Estimates, from a fitted model

Columns: ML-estimated volume per atom [Å³ per atom]; ML-estimated T_m [K]; ML-estimated Debye temperature [kelvin]; ML-estimated formation energy [eV atom⁻¹]
Cs20Si3Sn8O10.8S1.2 (space group Cc) 34, 840, 137, -1.24
SbOF3 (space group P212121) 14.1, 630, 277, -2.10
SH2C6Cl2N2 13.9, 520, 234, 0.12
CoH5C5O6 (space group P21/c) 10.3, 500, 334, -0.74
MgTl2CdC6N6 18.9, 630, 194, 0.11
Ce5LiSi2 (space group P4/nnc) 28, 1200, 184, -0.49
SrP2S6 24, 1000, 244, -0.85
TaLi7N4 9.8, 1400, 589, -0.89